We used a machine-learned model to estimate what the named method would give for every value below; these are not calculations or measurements. Some random noise has been added.

The ML-estimated HSE06 data give the pair binding energy for bulk hexagonal BN with substitutional H on the N site sitting right next to Si at a site normally held by N (remark: all defects neutral) as 3.5 eV.
Method: ML-estimated r2SCAN; property: relaxed separation energy per unit area; structure: Ru(0001) on Zr-ended ZrB2(0001) (aluminium diboride structure) with Mg at a dose of 6.4e14 cm^-2 where the two meet (remark: not checked against measurements); value: 1.8 J/m².
We consider silicon containing Pd at an interstitial site attached to the vacancy-centred Mg3V cluster (remark: all defects neutral), for which the ML-estimated HSE06 incremental interstitial binding energy is about 2.8 eV.
With ML-estimated HSE06, the association energy (energy released on pairing, with all species neutral) for a complex of substitutional Se on the Si site and the Ni_i defect at nearest-neighbour separation in silicon is 0.5 eV.
